Properties predicted by machine learning for real and hypothetical materials (not simulated directly).

compound  method  remark  result
Al0.875Ga0.125As0.3125P0.6875/Al0.8125Ga0.1875P on GaAs(001)  ML-HSE06 with spin–orbit coupling  this method failed a lab check  VBO (Al0.875Ga0.125As0.3125P0.6875 − Al0.8125Ga0.1875P) 0.1 eV
interface of Al0.1875Ga0.8125As0.75P0.25 with ZnMgS (Zn fraction 0.125), pseudomorphic on InP(001)  ML-HSE06 with spin–orbit coupling  this method failed a lab check  VBO (Al0.1875Ga0.8125As0.75P0.25 − Zn0.125Mg0.875S) 2.2 eV
interface of InP with In0.625Al0.3125Ga0.0625As, pseudomorphic on InP(110)  ML-HSE06 with spin–orbit coupling  this method failed a lab check  VBO (InP − In0.625Al0.3125Ga0.0625As) -0.3 eV
Al0.1875Ga0.8125P0.6875Sb0.3125/Ge on GaAs(001)  ML-HSE06 with spin–orbit coupling  this method failed a lab check  VBO (Al0.1875Ga0.8125P0.6875Sb0.3125 − Ge) -0.5 eV